Compound & Symmetry & Case & Functional & Lattice thermal conductivity κ$_{l}$ in the absence of isotopic disorder [W/(m K)] \\
\hline
HfO$_{3}$S$_{3}$V$_{2}$ & Pmn2$_{1}$ & at 300 K & ML-r2SCAN+U & 6 \\